## Cd3InAlO6 (space group R3m)
ML-r2SCAN results
estimated band gap: 0.82 eV

## KCuPO4 (potassium copper phosphate) (space group I-4)
ML-r2SCAN results
hole mass: 8.1 m_e